Surrogate-model predictions

| Formula | Theory | Remark | Ideal work of separation [J/m^2] |
|---|---|---|---|
| film of Sb(0001) on ZrO2(−111) (baddeleyite structure) | ML-estimated r2SCAN+rVV10 | this method failed a lab check: a work of adhesion's change between two substrates | 0.41 |
| hexagonal LaZn5(0001)/tetragonal Mn2Au(110) | ML-estimated r2SCAN+rVV10 | - | 2.7 |
| F-43m ScAuSn(110) on Immm RbO(011) | ML-estimated r2SCAN+rVV10 | - | 0.56 |
| P21/c CaTiSiO5(100) on Fm-3m LiI(111) | ML-estimated r2SCAN+rVV10 | - | 0.63 |
| cubic CaS(100)/tetragonal AgInSe2(101) | ML-estimated r2SCAN+rVV10 | - | 0.4 |
| P4/nmm PbBrF(001) on R-3m RbErS2(0001) | ML-estimated r2SCAN+rVV10 | - | 0.21 |
| cubic GaAs(111)A/orthorhombic SnS(100) | ML-estimated r2SCAN+rVV10 | - | 0.43 |
| P4/mmm TiAl(110) on P4132 Nb3Al2C(110) | ML-estimated r2SCAN+rVV10 | - | 3.46 |
| tetragonal Sn(100)/cubic ZrOS(110) | ML-estimated r2SCAN+rVV10 | this method failed a lab check: work of separation | 0.57 |
| hexagonal Mg(0001)/orthorhombic V3B4(112) | ML-estimated r2SCAN+rVV10 | - | 2.5 |
| AlB2-type YbSi2(11-20)/tetragonal BaNb4O6(001) | ML-estimated r2SCAN+rVV10 | - | 1.43 |
| orthorhombic HfTe5(010)/cubic AlP(111)B | ML-estimated r2SCAN+rVV10 | this method failed a lab check: work of separation | 0.24 |
| rhombohedral perovskite LaCuO3(01-12)/MgCu2-type NdPt2(100) | ML-estimated r2SCAN+rVV10 | - | 5.59 |
| TiSi2(001) [Fddd]/ε-Ni3N(0001) | ML-estimated r2SCAN+rVV10 | - | 4.77 |
| I41md NbAs(103) on Fm-3m NiO(100) | ML-estimated r2SCAN+rVV10 | this method failed a lab check: work of separation | 1.15 |
| tetragonal TaO2(101)/Cu3Au-type NbIr3(110) | ML-estimated r2SCAN+rVV10 | - | 3.64 |
| rhombohedral Pt3Te4(0001)/hexagonal Ti2AlC(0001) | ML-estimated r2SCAN+rVV10 | - | 2.73 |
| trigonal Sb2Te(0001)/hexagonal MnAs(10-11) | ML-estimated r2SCAN+rVV10 | - | 0.88 |
| body-centered cubic Ta(100)/orthorhombic AlGaN2(110) [wurtzite (10-10)] | ML-estimated r2SCAN+rVV10 | this method failed a lab check: work of separation | 2.99 |
| Pnma NiSi(001) on P63/mmc PdTe(10-11) | ML-estimated r2SCAN+rVV10 | - | 2.06 |
| α-GaGeTe(0001)/cubic Rb2SnCl6(110) | ML-estimated r2SCAN+rVV10 | - | 0.2 |
| hexagonal NiAs(10-11)/orthorhombic Pb3O4(110) | ML-estimated r2SCAN+rVV10 | this method failed a lab check: work of separation | 1.32 |
| Fm-3m Au(100) on P21/m ZrS3(001) | ML-estimated r2SCAN+rVV10 | this method failed a lab check: work of separation | 0.57 |
| hexagonal Hf(10-10)/rhombohedral RbTbS2(10-11) | ML-estimated r2SCAN+rVV10 | this method failed a lab check: work of separation | 1.6 |
| P-6m2 WC(11-20) on P312 SrGeTeO6(0001) | ML-estimated r2SCAN+rVV10 | this method failed a lab check: work of separation | 0.97 |
| film of Al3Sc(111) on TiO2(101) (anatase structure) | ML-estimated r2SCAN+rVV10 | this method failed a lab check: a work of adhesion's change between two substrates | 1.32 |
| L12 VRh3(110)/cubic YB12(110) | ML-estimated r2SCAN+rVV10 | - | 4.99 |
| rhombohedral BaGeF6(11-20)/cubic BP(110) | ML-estimated r2SCAN+rVV10 | - | 0.24 |
| cubic TbHg(100)/cubic GaAs(100) | ML-estimated r2SCAN+rVV10 | this method failed a lab check: work of separation | 2.92 |
| cubic SrMg(100)/palmierite-type Ba3V2O8(0001) | ML-estimated r2SCAN+rVV10 | this method failed a lab check: work of separation | 0.83 |
| P6/mmm TiB2(0001) on Pm-3n Nb3Sn(110) | ML-estimated r2SCAN+rVV10 | - | 6.26 |
| rhombohedral SrCN2(01-12)/tetragonal BaTiO3(110) | ML-estimated r2SCAN+rVV10 | - | 1.32 |